Crystal  Symmetry  Theory  Remark  Estimated band gap [eV]
AgSSbSe  P21/m  ML-DFT-HSE06  -  1.32
Bi2CaK4  R-3m  ML-G0W0 with spin-orbit coupling  -  1.02
F6PuRb2  P-3m1  ML-DFT-HSE06  -  3.91
As2NaPa  R-3m  ML-DFT-HSE06  -  1.70
K5O2  C2/c  ML-DFT-HSE06  -  0.00
Ba2PtSiTe5  Cmc21  ML-DFT-HSE06  -  0.26
Mg2NiF8  Imm2  ML-DFT-HSE06  -  3.10
palladium pyrophosphate (Pd2P2O7)  C2/m  ML-DFT-HSE06  -  2.79
AgH2PSe4  P1  an ML model of an optimally tuned hybrid with spin-orbit coupling  -  2.94
TbBi3I6  C2/m  ML-DFT-HSE06  4f levels left out  1.50
Ca3Co3Cr3N5P3  P4/nmm  ML-DFT-HSE06  -  0.00
NaRb2S6Tl3  P-1  ML-GW (G₀W₀@HSE06)  -  2.55
Nb15SbTi8O56  Pmmm  ML-DFT-HSE06  -  3.15
AuBa2O6Sc  R-3m  ML-DFT-HSE06  -  3.49
AgNNiSTe3  Immm  ML-DFT-HSE06  -  0.00
CFeO4Tl  Pca21  ML-DFT-HSE06  -  3.10
Ba2Cd2OP2  I4/mmm  ML-GW (G₀W₀@r2SCAN)  -  1.28
aluminum tetraoxycarbide (Al4CO4)  Cmc21  ML-DFT-HSE06  -  5.17
SrS2Se2  I41/amd  an ML model of an optimally tuned hybrid with spin-orbit coupling  -  2.92
LuMo2O8Rb  P-3m1  ML-DFT-HSE06  -  5.55
BaBiI3Mg2  P4/mmm  ML-DFT-HSE06  -  1.38
H13NO4Si14  Pc  ML-DFT-HSE06  -  2.99
Br6KRuTl  P-31c  ML-DFT-HSE06  -  1.36
Mg7NiO8  P4/mmm  ML-GW (G₀W₀@r2SCAN)  -  5.26